formula & space group & case & functional & remark & result \\
\hline
Pm$\bar{3}$m HfRu (110)/P6$_{3}$/mmc Al$_{5}$C$_{3}$N (0001) & - & - & ML-r2SCAN+rVV10 with HSE06 band edges & this method failed a lab check & n-SBH 0.55 eV \\
amorphous Ga45Zn35Si20 oxide & - & - & ML-r2SCAN+rVV10 & a learned potential made the glass & mass per unit volume 4.58 g cm⁻³ \\
Al1 La1 O6 Sr1 Tc1 & Pmma, orthorhombic & $\mathrm{La_{i}}$ diffusion, ion charge: 2, path: the easiest & ML-r2SCAN on a learned potential's paths & - & migration energy barrier 1.21 eV \\
O6 Re1 Sb1 Zn1 & P4$_{2}$nm, tetragonal & - & ML-G0W0 with spin-orbit coupling & - & predicted energy gap 1.51 eV \\
a-SiO$_{2}$/a-HfO$_{2}$ (oxide layer: 75% Ga + 25% Gd) & - & - & ML-r²SCAN & a learned potential made the glass; this method failed a lab check; the HfO2 is largely crystalline & Vth change -0.056 V \\
La3NSe2 & C2/c & - & ML-r²SCAN & - & plasma frequency 2.93 eV \\
S12 Sb2 Si3 Sn7 Te4 & R$\bar{3}$m, rhombohedral & - & ML-r2SCAN+rVV10 & - & average linear thermal expansivity at room temperature 16.8 ×10⁻⁶ K⁻¹ \\
La0.5Y0.5InO3/Sr0.5Pb0.5TiO3 on LaAlO3(001) & - & - & an ML model of a dielectric-dependent hybrid + spin-orbit coupling & this method failed a lab check & ΔE$_{v}$ (first layer relative to the second layer) -0.93 eV \\
In1 N2 Ti2 & P4/nmm, tetragonal & (110) face & ML-RPBE & - & ΔE_CH$_{3}$* (RPBE) 0.47 eV \\
Mg2 O8 P2 Ra1 & R$\bar{3}$, rhombohedral & - & ML-r²SCAN & - & static ε$_{r}$ 8.7 \\
P6$_{3}$/mmc Os (0001)/P6$_{3}$/mmc MgMoN$_{2}$ (0001) & - & - & ML-r2SCAN+rVV10 with HSE06 band edges & this method failed a lab check & n-SBH 1.62 eV \\
Cu2CdSiTeSe3 & Cm & Al on Si's site & ML-HSE & further charges may be stable & (+/0) charge transition level above the VBM 0.01 eV \\
amorphous SiO2/HfO2 with an oxide layer of 75% Mo and 25% Cs & - & - & ML-r²SCAN & a learned potential made the glass; this method failed a lab check; the HfO2 is largely crystalline & Vth change -0.918 V \\
melt-quenched amorphous Ge–Sb–Te–S (29 at.% Ge, 17 at.% Sb, 39 at.% Te and 15 at.% S) & - & - & ML-HSE & a learned potential made the glass & predicted electronic band gap ignoring tail states 1.41 eV \\
Be1 H4 Rb2 & Pnma, orthorhombic & - & ML-HSE & - & electronic part of the relative permittivity (ε$_{el}$) 2.62 \\
Cmce Ba$_{2}$PdF$_{6}$ (100) on R$\bar{3}$m NaScO$_{2}$ (10$\bar{1}$4), coincidence cell 2 & - & - & ML-r2SCAN+rVV10 & this method failed a lab check & separation work 0.77 J/m2 \\
Sr16Zr7RuO32 & P4/mmm & - & ML-GGA-PBEsol & - & shear modulus G 66 GPa \\
C1 In1 Ta1 Ti1 & R$\bar{3}$, rhombohedral & - & ML-GGA-PBEsol & - & shear modulus G 98 GPa \\
amorphous As20Te80 & - & - & ML-r2SCAN+rVV10 & a learned potential made the glass & modulus of elasticity 18.7 GPa \\
Ge$_{0.6}$Mg$_{0.4}$O$_{1.6}$/Ge stack & - & - & ML-r2SCAN with hybrid band edges & a learned potential made the glass; this method failed a lab check & electron barrier height 1.55 eV \\
Ca3 Cr2 Ir4 Rh3 Zn3 & Imma, orthorhombic & (110) face & ML-r²SCAN & - & E$_{surf}$ 1.61 J/m2 \\
AlSb$_{0.125}$As$_{0.875}$/In$_{0.25}$Ga$_{0.75}$As$_{0.5625}$Sb$_{0.4375}$ interface, (110) orientation, at the in-plane lattice constant of GaAs & - & - & ML-HSE06 + spin-orbit coupling & this method failed a lab check & ΔE$_{v}$ (first layer relative to the second layer) -1.01 eV \\
N2 Pd1 Ti3 & P$\bar{3}$m1, trigonal & - & ML-r²SCAN & - & electron-phonon resistivity at 300 K 50 micro-ohm cm \\
LiGaH$_{4}$ (lithium gallium hydride) & I422, tetragonal & (111) face & ML-r²SCAN & - & E$_{surf}$ 0.17 J/m2 \\